crystal & space group & case & functional & result \\
\hline
RaIn2(As2O7)2 & C2/c, monoclinic & at 300 K & ML-r2SCAN meta-GGA & isotopically pure lattice thermal conductivity 1.3 W/(m K) \\
RbScS2 & P-6 & at 300 K & ML-r2SCAN+rVV10 & isotopically pure lattice thermal conductivity 4 W/(m K) \\
Be2BP & I-42d, tetragonal & - & ML-r2SCAN meta-GGA & mean lattice thermal conductivity with one isotope of each element at 300 K by the Boltzmann equation in r2SCAN 62 W/(m K) \\
GdIrO3 & Pnma, orthorhombic & - & ML-r2SCAN meta-GGA & mean lattice thermal conductivity with one isotope of each element at 300 K by the Boltzmann equation in r2SCAN 7 W/(m K) \\